Machine-learning estimates, not calculations

Sn(100)/baddeleyite-structured HfO2(111) stack by ML-estimated r2SCAN+rVV10 (remark: this method failed a lab check: a work of adhesion's change between two substrates) => interfacial work of separation 0.48 J/m2
Pd(001)/rutile-structured TiO2(100) stack by ML-estimated r2SCAN+rVV10 (remark: this method failed a lab check: a work of adhesion's change between two substrates) => interfacial work of separation 0.91 J/m2